Machine-learning estimates, not calculations

P63/mmc Tc(10-10) on Cmcm CrB(111); estimated r²SCAN+rVV10; work of separation 4.68 J/m²
CuGaTe2(110)/Sr2NBr(10-14) interface; estimated r²SCAN+rVV10; work of separation 0.68 J/m²
Imm2 Cu2GeTe3(010) on Pnma PbBi2S4(001); estimated r²SCAN+rVV10 (remark: this method failed a lab check: work of separation); work of separation 0.42 J/m²
ThTe(100)/SnO2(100) interface; estimated r²SCAN+rVV10 (remark: this method failed a lab check: work of separation); work of separation 5.71 J/m²
Th(100)/ZrH2(101) interface; estimated r²SCAN+rVV10; work of separation 2.14 J/m²
Cmcm ZrSi(010) on I-42d SiO2(100); estimated r²SCAN+rVV10 (remark: this method failed a lab check: work of separation); work of separation 1.62 J/m²
Pb(001) deposited on ReO3(110) (rhenium trioxide type); estimated r²SCAN+rVV10 (remark: this method has passed no lab check, and failed one on pairs that react); work of separation 0.55 J/m²
Ta2Se(001)/CrSBr(001) interface; estimated r²SCAN+rVV10 (remark: this method failed a lab check: work of separation); work of separation 0.29 J/m²
RuO2(100)/BaMgF4(010) interface; estimated r²SCAN+rVV10 (remark: this method failed a lab check: work of separation); work of separation 0.36 J/m²
Mn3Ga(001)/NdGaO3(001) interface; estimated r²SCAN+rVV10 (remark: this method failed a lab check: work of separation); work of separation 2.02 J/m²
MnAl(001)/PtGe(011) interface; estimated r²SCAN+rVV10; work of separation 2.81 J/m²
Ru(10-11)/TaRu(110) interface; estimated r²SCAN+rVV10; work of separation 5.8 J/m²
Cr2AlC(0001)/Ir2Si(100) interface; estimated r²SCAN+rVV10; work of separation 5.13 J/m²
Cu6Sn5(110)/tetragonal YSi2(001) interface; estimated r²SCAN+rVV10; work of separation 2.08 J/m²
PdGe(011)/NbIr(101) interface; estimated r²SCAN+rVV10; work of separation 2.89 J/m²
MgTe2(100)/Sr4As2O(001) interface; estimated r²SCAN+rVV10; work of separation 1.4 J/m²
A15 W(110)/BaBiO3(10-1) interface; estimated r²SCAN+rVV10 (remark: this method failed a lab check: work of separation); work of separation 3.7 J/m²
BeO(10-10)/Cs2HgO2(001) interface; estimated r²SCAN+rVV10; work of separation 0.42 J/m²
Mg(0001) deposited on LiCl(110) (rock salt type); estimated r²SCAN+rVV10 (remark: this method failed a lab check: a work of adhesion's change between two substrates); work of separation 0.3 J/m²
ScSe(100)/t-ZrO2(100) interface; estimated r²SCAN+rVV10 (remark: this method failed a lab check: work of separation); work of separation 0.98 J/m²
LaCuOS(001)/GaAs(100) interface; estimated r²SCAN+rVV10; work of separation 1.57 J/m²
Na(110)/NaHoS2(10-14) interface; estimated r²SCAN+rVV10 (remark: this method failed a lab check: work of separation); work of separation 0.65 J/m²
InTe(111)/Cu2WS4(001) interface; estimated r²SCAN+rVV10 (remark: this method failed a lab check: work of separation); work of separation 0.35 J/m²
Fm-3m Co(110) on P63/mmc InSe(0001); estimated r²SCAN+rVV10 (remark: this method failed a lab check: work of separation); work of separation 1.26 J/m²